Predictions of a model fitted to DFT for materials that may not exist (not simulated directly):

ML-r2SCAN run on AsHf3N2 (space group P63/mmc), (0001) surface finished: E_vac − E_F = 5.0 eV
ML-r2SCAN run on FeRh4 (space group I4/m), (100) surface finished: E_vac − E_F = 4.5 eV
ML-r2SCAN run on (131) La3RuCu3 surface (space group C2/m) finished: E_vac − E_F = 2.9 eV
ML-r2SCAN run on Ti2InC (space group R-3m), (10-11) surface finished: E_vac − E_F = 3.8 eV